Estimates for ideal, clean interfaces

* tetragonal CrO2 (110)/tetragonal ZrAl3 (101) interface: surrogate r2SCAN+rVV10 interfacial work of separation 3.48 J/m²
* Pm-3m NdB6(111) on R-3 ZnTiO3(0001): surrogate r2SCAN+rVV10 (remark: this method failed a lab check: work of separation) interfacial work of separation 1.22 J/m²
* hexagonal Hf (10-11)/SnSe (100) [Pnma] interface: surrogate r2SCAN+rVV10 (remark: this method failed a lab check: work of separation) interfacial work of separation 2.52 J/m²
* Pm-3m LaCd(100) on R-3m CaCN2(01-12): surrogate r2SCAN+rVV10 (remark: this method failed a lab check: work of separation) interfacial work of separation 0.75 J/m²
* Pm-3m LuPd(100) on R-3m PtCoO2(01-12): surrogate r2SCAN+rVV10 interfacial work of separation 3.95 J/m²
* Pm-3n Cr3Si(100) on Fm-3m NaI(110): surrogate r2SCAN+rVV10 (remark: this method failed a lab check: work of separation) interfacial work of separation 0.78 J/m²
* tetragonal CaHI (001)/rhombohedral CuAlO2 (01-12) interface: surrogate r2SCAN+rVV10 interfacial work of separation 0.31 J/m²
* hexagonal MnAs (10-10)/full-Heusler Co2FeAl (110) interface: surrogate r2SCAN+rVV10 interfacial work of separation 2.37 J/m²